# Predictions of a model fitted to DFT

We ran ML-r2SCAN+U on AgO4PSi (P-1, No. 2) (at a temperature of 300 K) and found that its lattice contribution to thermal conductivity in the isotopically pure limit is 1.97 W/(m·K).